At the ML-r²SCAN level, a (114) slab of Sr2AgAu7 (P-4m2) shows a work function of 3.84 eV.
At the ML-r²SCAN level, a (001) slab of Mg2MoIr2 (I4/mmm) shows a work function of 3.02 eV.
At the ML-r²SCAN level, a (001) slab of Ti3NbPd12 (P4/mmm) shows a work function of 4.39 eV.
At the ML-r²SCAN level, a (011) slab of RhIn3 (Pnma) shows a work function of 4.08 eV.
According to ML-r²SCAN, the (0001) surface of Mg7B16AuC8 (P-3m1) has a work function of 4.22 eV.
At the ML-r²SCAN level, a (20-1) slab of TmTi31C32 (C2/m) shows a work function of 4.57 eV.
According to ML-r²SCAN, a (10-14) slab of YNiO3 (R-3c) has a work function of 6.00 eV.
At the ML-r²SCAN level, a (010) slab of Y2Sn2P3PbSe (Imm2) shows a work function of 4.29 eV.
According to ML-r²SCAN, the (123) surface of NaTa5Ru6 (Immm) has a work function of 4.32 eV.
According to ML-r²SCAN, a (010) slab of Nb7Ge (Pmna) has a work function of 4.28 eV.
According to ML-r²SCAN, a (111) slab of Ba2PtAu (Amm2) has a work function of 2.44 eV.
At the ML-r²SCAN level, a (001) slab of BaSiPd8C (Pmma) shows a work function of 3.07 eV.